Q: What does ML-r²SCANh give for tetragonal BeAgHgBS4 (I-42m)?
A: The static dielectric constant ε0 is 11.3.

Task: estimate the ML-r2SCAN result for Sc4Rh7As (P-3m1).
Answer: ΔHf -0.87 eV/atom

Q: What does ML-r2SCAN give for amorphous strontium silicon lanthanum oxide (Sr0.51Si0.3La0.19O1.395) (remark: a learned potential made the glass)?
A: The estimated band gap Eg including band-tail states is 3.93 eV.

Task: estimate the ML-r2SCAN result for the Sr5Si3/InP(110) interface.
Answer: interface energy per unit area -0.72 J m-2